Surrogate-model predictions

| Crystal | Symmetry | Case | Functional | Remark | Result |
|---|---|---|---|---|---|
| ZnTe | F-43m | Se migration by the vacancy mechanism, zinc-blende, on Te's site, paired with a vacancy of Te, charge +1 | ML-hybrid DFT (HSE06) | - | migration barrier 1.8 eV |
| zinc oxide | P6_3mc | migration of the Nb_{Zn}–V_{Zn} pair, wurtzite, 1+ charge state | surrogate DFT (r2SCAN) | - | migration barrier 1.78 eV |
| ZB gallium arsenide | - | V_{As}–Hf_{Ga} complex | surrogate hybrid DFT (HSE06) | - | association energy for (Hf_{Ga}-V_{As})^{2+} from Hf_{Ga}^{1+} + V_{As}^{1+} (energy released on pairing) 0.15 eV |
| yttrium oxyfluoride | R-3m | Fe diffusing interstitially, rhombohedral, neutral charge state | ML-estimated DFT (r2SCAN) | - | migration barrier 1.66 eV |
| silicon carbide | F-43m | migration of the As_{Si}–V_{Si} pair, 3C, 2- charge state | surrogate DFT (r2SCAN) | - | migration barrier 3.34 eV |
| monoclinic hafnium oxide | - | W_{Hf}–Ti_{Hf} complex | estimated hybrid DFT (HSE06) | - | association energy for (Ti_{Hf}-W_{Hf})^{2+} from Ti_{Hf}^{0} + W_{Hf}^{2+} (energy released on pairing) 0.22 eV |
| boron arsenide | F-43m | Pd diffusing interstitially, zinc-blende, neutral charge state | surrogate DFT (r2SCAN) | - | migration barrier 1.08 eV |
| alpha-quartz silica | P3_221 | P_{Si}–Ba_{Si} complex | ML-predicted hybrid DFT (HSE06) | - | association energy for (Ba_{Si}-P_{Si})^{1+} from Ba_{Si}^{0} + P_{Si}^{1+} (energy released on pairing) 1.26 eV |
| HZO | Pc | Ti_{Hf}–B_{Hf} complex, long-range-ordered alloy | surrogate hybrid DFT (HSE06) | shallow levels aren't counted | E(0/1+) - E_VBM 0.82 eV |
| diamond cubic silicon | Fd-3m | Si_{i}–P_{Si} complex | estimated hybrid DFT (HSE06) | - | association energy for (P_{Si}-Si_{i})^{1-} from P_{Si}^{1+} + Si_{i}^{1-} + e⁻ (energy released on pairing) 1.51 eV |
| 2H-molybdenum disulfide | - | Se_{S}–Be_{Mo} complex | ML-predicted hybrid DFT (HSE06) | - | association energy for (Be_{Mo}-Se_{S})^{2-} from Be_{Mo}^{2-} + Se_{S}^{0} (energy released on pairing) 0.11 eV |
| β-gallium oxide | C2/m | Sn_{Ga}–Ca_{Ga} complex | estimated hybrid DFT (HSE06) | - | association energy for Fermi level at the host's own trapped hole's level (energy released on pairing) -0.07 eV |
| disilicon dinitride oxide | Cmc2_1 | Li_{i}–H_{i} complex | estimated hybrid DFT (HSE06) | shallow levels aren't counted | E(2-/0) - E_VBM 6.11 eV |
| α-quartz germanium dioxide | P3_121 | Cr_{i}–Mg_{Ge} complex | ML-hybrid DFT (HSE06) | - | association energy for Fermi level at the host's own trapped hole's level (energy released on pairing) 0.43 eV |
| monoclinic ZrO2 | P21/c | Na on Zr's site next to a vacancy of Zr | ML-estimated hybrid DFT (HSE06) | - | association energy for (Na_{Zr}-V_{Zr})^{3-} from Na_{Zr}^{3-} + V_{Zr}^{0} (energy released on pairing) 0.92 eV |
| Au | Fm-3m | Fe migration by the vacancy mechanism, fcc, on Au's site, paired with a vacancy of Au | ML-predicted DFT (r2SCAN) | - | migration barrier 0.64 eV |